ML-r²SCAN gives a (10-10)-oriented TiAu₃ surface (P-3m1, #164) an E_surf of 1.22 J m-2. ML-r²SCAN predicts that a (010)-oriented AlV₃P₃AuO₁₈ surface (Pm, #6) has an E_surf of 0.62 J m-2. ML-r²SCAN predicts that a (311)-oriented HfLu₅N₅ surface (C2/m, #12) has an E_surf of 1.35 J m-2. ML-r²SCAN predicts that a (001)-oriented IrInTa₂Hf₃Si surface (P2₁/m, #11) has an E_surf of 2.00 J m-2. ML-r²SCAN gives the (111) surface of MgPt6Sb (Fm-3m) an E_surf of 1.40 J m-2. ML-r²SCAN predicts that a (112)-oriented TiNb₃Mn₄ surface (Pmmm, #47) has an E_surf of 2.32 J m-2. ML-r²SCAN predicts that a (01-11)-oriented Sc₁₈ZnY₈N₂₇ surface (P-3m1, #164) has an E_surf of 1.53 J m-2. ML-r²SCAN predicts that the (210) surface of LaAuSi (P213) has an E_surf of 1.05 J m-2.